Estimated by a model fitted to DFT

| crystal | method | remark | result |
|---|---|---|---|
| P63/mmc AgAlO2(10-10) on Fm-3m CaSe(100) | ML-r2SCAN+rVV10 | - | work of separation per unit area 0.5 J/m^2 |
| P-4m2 AlGaAs2(100) [zincblende (110)] on Pm-3m RbGeI3(110) | ML-r2SCAN+rVV10 | - | work of separation per unit area 0.33 J/m^2 |
| CdCN2 (01-12)/NdN (100) junction | ML-r2SCAN+rVV10 | - | work of separation per unit area 1.05 J/m^2 |
| Ba (110)/TaN-ended ε-TaN-type TaN (0001) interface | ML-r2SCAN+rVV10 | this method has passed no lab check, and failed one on pairs that react | interface separation energy 2.62 J/m^2 |
| P63/mmc Zr3Al3C5(0001) on F-43m GaAs(110) | ML-r2SCAN+rVV10 | this method failed a lab check: work of separation | work of separation per unit area 1.71 J/m^2 |
| TaB2 (0001)/B6O (0001) junction | ML-r2SCAN+rVV10 | this method failed a lab check: work of separation | work of separation per unit area 4.55 J/m^2 |
| HfB2 (11-20)/Ni5Ge3 (110) junction | ML-r2SCAN+rVV10 | - | work of separation per unit area 4.09 J/m^2 |
| WC (10-11)/Co2Al9 (101) junction | ML-r2SCAN+rVV10 | - | work of separation per unit area 3.74 J/m^2 |
| V3B2 (110)/SrIn2P2 (10-10) junction | ML-r2SCAN+rVV10 | this method failed a lab check: work of separation | work of separation per unit area 2.19 J/m^2 |
| NiS (11-20)/ZrRu (100) junction | ML-r2SCAN+rVV10 | - | work of separation per unit area 3.65 J/m^2 |
| PtSi (100)/ScSi (010) junction | ML-r2SCAN+rVV10 | - | work of separation per unit area 2.9 J/m^2 |
| Ag2SiO3 (011)/Cu2CdSiTe4 (110) junction | ML-r2SCAN+rVV10 | - | work of separation per unit area 1.23 J/m^2 |
| TiAl3 (101)/Mo5Ge3 (110) junction | ML-r2SCAN+rVV10 | - | work of separation per unit area 3.86 J/m^2 |
| TaSi2 (10-10)/CuGaS2 (110) junction | ML-r2SCAN+rVV10 | this method failed a lab check: work of separation | work of separation per unit area 1.67 J/m^2 |
| PrPt2 (111)/ThN (111) junction | ML-r2SCAN+rVV10 | - | work of separation per unit area 3.12 J/m^2 |
| Fm-3m Ac(110) on F-43m GaP(110) | ML-r2SCAN+rVV10 | this method failed a lab check: work of separation | work of separation per unit area 1.98 J/m^2 |
| TiSi2 (111) (Fddd)/NiB (010) junction | ML-r2SCAN+rVV10 | - | work of separation per unit area 2.33 J/m^2 |
| TiN (100)/InF3 (01-12) junction | ML-r2SCAN+rVV10 | this method failed a lab check: work of separation | work of separation per unit area 1.24 J/m^2 |
| Nb (111)/CrB4 (001) junction | ML-r2SCAN+rVV10 | - | work of separation per unit area 4.45 J/m^2 |
| SnWO4 (010)/trigonal GeO2 (10-10) junction | ML-r2SCAN+rVV10 | - | work of separation per unit area 1.54 J/m^2 |
| cubic TaN (100)/RuAs2 (101) junction | ML-r2SCAN+rVV10 | this method failed a lab check: work of separation | work of separation per unit area 2.7 J/m^2 |
| RbTbSe2 (10-14)/CeO2 (111) junction | ML-r2SCAN+rVV10 | - | work of separation per unit area 0.62 J/m^2 |
| Rh2P (100)/SrSe (100) junction | ML-r2SCAN+rVV10 | this method failed a lab check: work of separation | work of separation per unit area 1.68 J/m^2 |
| WO3 (001)/tetragonal HfO2 (100) junction | ML-r2SCAN+rVV10 | - | work of separation per unit area 0.6 J/m^2 |
| PrOBr (001)/BaCl2 (100) junction | ML-r2SCAN+rVV10 | - | work of separation per unit area 0.3 J/m^2 |
| P4/mbm Hf3Ge2(110) on Fm-3m CoSi2(111) | ML-r2SCAN+rVV10 | - | work of separation per unit area 3.62 J/m^2 |
| NbBO4 (110)/TiO2 (101) (I4_1/amd) junction | ML-r2SCAN+rVV10 | - | work of separation per unit area 0.56 J/m^2 |
| ZnWO4 (110)/RbAgO (110) junction | ML-r2SCAN+rVV10 | - | work of separation per unit area 0.8 J/m^2 |
| CoAl (110)/VN (110) interface | ML-r2SCAN+rVV10 | this method has passed no lab check, and failed one on pairs that react | interface separation energy 3.58 J/m^2 |
| CaF2 (111)/Sr2NI (0001) junction | ML-r2SCAN+rVV10 | - | work of separation per unit area 0.19 J/m^2 |
| P6/mmm ScB2(10-11) on I4/mcm Hf2Si(001) | ML-r2SCAN+rVV10 | - | work of separation per unit area 4.17 J/m^2 |
| Ni (001)/LiYF4 (101) interface | ML-r2SCAN+rVV10 | this method failed a lab check: a work of adhesion's change between two substrates | interface separation energy 0.62 J/m^2 |